Compound; Space group; Theory; Hole effective mass mh* [m0]
Lu3Sb9As4Se9S3; Cc; ML-r²SCAN+rVV10; 0.86
C8H6ClN3O2; #2; ML-r²SCAN+rVV10; 6.8
C21H30SnF6As; R3; ML-r²SCAN+rVV10; 12.4
B2LaO6Y; #33; ML-r2SCAN; 3.4